Mg2HfSnN4 (space group P2/m), (101) surface by ML-DFT-r2SCAN => ionization energy 4.5 eV
CuAg2O2 (space group Immm), (001) face by ML-DFT-r2SCAN => ionization energy 4.8 eV